Estimates from a network trained on simulations (not simulated directly).

[ML-r²SCAN+rVV10 with HSE06 band edges] BeTe(110) (F-43m)/Ga2AsP(001) (P-4m2) [zincblende (100)] heterostructure: valence offset (film less substrate) = -0.20 eV